Rough figures, taken from calculations and perturbed at random

{"formula": "zinc-blende GaAs", "case": "+3 state of Al interstitial", "xc": "approximate r2SCAN", "hopping barrier for long-range diffusion (in all three dimensions) [eV]": 1.23}
{"formula": "BAs", "case": "Ca interstitial in the +2 charge state, zinc-blende", "xc": "approximate r2SCAN", "migration enthalpy (in all three dimensions) [eV]": 2.12}